Estimated by a model fitted to DFT

Pnnm CrB4(100) on I41/amd Sn(100); ML-estimated r²SCAN+rVV10; ideal work of separation 2.96 J/m²
Ag (111)/Mg-terminated KMgF$_3$ (001); ML-estimated r²SCAN+rVV10 (remark: this method failed a lab check: a work of adhesion's change between two substrates); ideal work of separation 0.45 J/m²
cubic Cu (100) on a tetragonal Zr$_2$Ni (101) substrate; ML-estimated r²SCAN+rVV10; ideal work of separation 3.39 J/m²
P63/mmc TiSe(10-10) on I41/amd Sn(101); ML-estimated r²SCAN+rVV10; ideal work of separation 0.91 J/m²
cubic SrHg (110) on a hexagonal ZrB$_2$ (10-11) substrate; ML-estimated r²SCAN+rVV10; ideal work of separation 1.81 J/m²
cubic Mo (110) on a cubic ThO$_2$ (110) substrate; ML-estimated r²SCAN+rVV10 (remark: this method failed a lab check: work of separation); ideal work of separation 1.3 J/m²
tetragonal Hf$_5$Te$_4$ (110) on a cubic TiN (100) substrate; ML-estimated r²SCAN+rVV10; ideal work of separation 1.06 J/m²
hexagonal MoP (10-11) on an orthorhombic TiB (101) substrate; ML-estimated r²SCAN+rVV10; ideal work of separation 4.16 J/m²
Mo (110)/Pt-terminated PtCoO$_2$ (0001); ML-estimated r²SCAN+rVV10 (remark: this method has passed no lab check, and failed one on pairs that react); ideal work of separation 6.61 J/m²
hexagonal LaCu$_2$ (10-11) on a hexagonal BaAl$_2$O$_4$ (0001) substrate; ML-estimated r²SCAN+rVV10 (remark: this method failed a lab check: work of separation); ideal work of separation 1.59 J/m²
hexagonal GaN (11-20) on an orthorhombic CsS (011) substrate; ML-estimated r²SCAN+rVV10; ideal work of separation 0.53 J/m²
tetragonal Nb$_5$Te$_4$ (100) on a rhombohedral Mo$_3$Te$_4$ (10-11) substrate; ML-estimated r²SCAN+rVV10; ideal work of separation 0.34 J/m²